# Learned estimates of DFT results for known or invented materials (not calculations)

Calculations on Ga2Se5 in I41md (at 300 K) with ML-r2SCAN yield a kL (no isotope scattering) of 1.74 W m⁻¹ K⁻¹.
Calculations on Cs2TlCrF6 in Fm-3m, cubic (T/K = 300) with ML-r²SCAN+rVV10 yield a kL (no isotope scattering) of 0.98 W m⁻¹ K⁻¹.
Calculations on Fe2(TeO4)3 in R-3, rhombohedral with ML-r²SCAN+U yield a hole effective mass of 11.3 m₀.
Calculations on Nd3AlTe2 in C2/m, monoclinic with ML-HSE06 (remark: 4f levels left out) yield an estimated electronic band gap of 0.00 eV.
Calculations on Nb3SBr4Cl3 in P3m1, trigonal with ML-r²SCAN+rVV10 yield a bulk elastic modulus of 30.5 GPa.
Calculations on the Y2LuGe4Pd(131) surface in C2/m, monoclinic with ML-r2SCAN yield an E_surf of 1.02 J/m².
With ML-r²SCAN with hybrid band edges, we obtain for GaN with an Al0.5Mg0.5O0.91N0.23 overlayer (remark: a learned potential made the glass; this method failed a lab check) an electron tunneling barrier of 1.34 eV.
Calculations on the Pr3In5O12(110) surface in Ia-3d, cubic with ML-r2SCAN yield an E_surf of 1.53 J/m².
Calculations on amorphous Zr31C56H6O7 at 2.879 g/cm³ with ML-r2SCAN (remark: a learned potential made the glass) yield an ε(0) of 18.5.
Calculations on amorphous Zn0.79Hf0.18Si0.03O1.21 with ML-r²SCAN+rVV10 (remark: a learned potential made the glass) yield an energy of formation from the elements of -2.12 eV per atom.
Calculations on Mg(0001) on Ta-ended TaN(0001) (ε-TaN structure) with ML-r²SCAN+rVV10 (remark: this method failed a lab check) yield an interface separation energy of 3.33 J/m².
Calculations on the V2NiH6(31-2) surface in C2/m, monoclinic with ML-r2SCAN yield an E_surf of 0.88 J/m².